crystal; space group; theory; reflectance (633 nm) [%]
Sc₂Ni₂Cu; C2/c; ML-DFT (r2SCAN); 56.2